These calculated values have been blurred a little, so none is exact.

If you need the upper bound on the migration barrier (in all three dimensions) for vacancy-mediated Ti diffusion on the Ga sublattice in hexagonal GaN (gallium nitride) (P6$_{3}$mc, no. 186, wurtzite, -2 charge state), approximate r²SCAN gives about 2.6 eV.
We report the approximate HSE06 segregation energy (from the interior of Si) for thallium occupying Ge or Si lattice sites at the interface of germanium on (110)-oriented silicon (1.59×10¹⁴ per cm²) as about -0.34 eV.
If you need the migration barrier (within the (0 0 1) plane) for H$_\text{i}$ diffusion in hexagonal CSi (P6$_{3}$mc, no. 186, 4H, -1 charge state), approximate HSE06 gives 3.11 eV.
Entry for Os dissolved in Ir at 400 K: approximate r²SCAN segregation energy at the deepest site = about -0.3 eV.
The approximate HSE06 + spin-orbit coupling prediction for the hole barrier from the first layer into the second of the Si$_{0.34375}$Ge$_{0.53125}$Sn$_{0.125}$/Ge interface on Ge(001) is -0.2 eV.
Here the binding energy (positive if they attract) (between neutral defects) for the Nb-Al pair (Nb$_\text{Hf}$–Al$_\text{Hf}$) in m-HfO$_{2}$ is given by approximate HSE06 as about 3.33 eV.
For the binding energy (positive if they attract) (between neutral defects) for C on Si's site next to O on N's site in β-Si3N4 (P63/m) (remark: the host may rearrange around O_N(0)), the approximate HSE06 value is 2.52 eV.
Q: What is the approximate HSE06 + spin-orbit coupling electron barrier from the first layer into the second for AlAs0.3125P0.6875/In0.4375Ga0.5625P on GaAs(001)? A: about 0.44 eV.
The approximate r2SCAN+rVV10 with HSE06 band edges data give the hole barrier from the lower sheet into the upper for MoTe2 on MoSSe (remark: this method failed a lab check: barrier for holes) as -0.6 eV.
The energy relative to the main interface site (in place of Si, in the second atomic layer of Si) that approximate r²SCAN assigns to selenium occupying Ge or Si lattice sites at the interface of germanium on (111)-oriented silicon (1.95×10¹⁴ per cm²) is 0.02 eV.
With the approximate r2SCAN+rVV10 with HSE06 band edges functional, the valence offset (film less substrate) for the KPrTe$_{2}$(10$\bar{1}$4) (R$\bar{3}$m)/MgO(100) (Fm$\bar{3}$m) interface (remark: 4f levels left out) works out to 2.6 eV.
[approximate r2SCAN with hybrid band edges] The hole barrier for a-Sn$_{0.6}$Ta$_{0.4}$O$_{2.2}$ deposited on GaN (remark: a learned potential made the glass) is about 1.23 eV.
Next is B in place of Ge or Si at the interface of Ge on Si0.25Ge0.75(001) (1.59×10¹⁴ per cm²) (remark: the alloy is an ordered stand-in), where approximate r²SCAN puts the partition energy (inside Ge less inside Si0.25Ge0.75) at -0.03 eV.
If you need the electron barrier for BeCu in contact with Ge(111) (remark: this method failed its lab check), approximate r2SCAN with HSE06 band edges gives about 0.52 eV.
Approximate HSE06 puts the transition level above valence band (+4/+2) for the Sr-C pair (Sr$_\text{Zr}$–C$_\text{O}$) in monoclinic O$_{2}$Zr (P2$_{1}$/c, no. 14) (remark: C_O–Sr_Zr(+4) is lower with its parts further apart; the host may rearrange around C_O–Sr_Zr(+4); C_O–Sr_Zr(+4) may not be converged) at about 2.7 eV.
Within the approximate HSE06 approximation, the binding energy (positive if they attract) (between neutral defects) for the Y-Al pair (Y$_\text{Hf}$–Al$_\text{Hf}$) in baddeleyite-type HfO$_{2}$ (remark: the host may rearrange around Al_Hf–Y_Hf(0)) takes the value about 2.06 eV.
At the approximate r²SCAN level, the migration barrier (along [0 0 1]) for C$_\text{i}$ diffusion in monoclinic ZrO$_{2}$ (zirconium oxide) (P2$_{1}$/c, no. 14, monoclinic, +4 charge state) is about 0.5 eV.
For reference, the approximate r2SCAN (VASP, on a learned potential's structure, mesh ang: 32) segregation energy per defect for a Σ11(113) Rh grain boundary with Si segregated to interstitial site 1 is -0.85 eV.
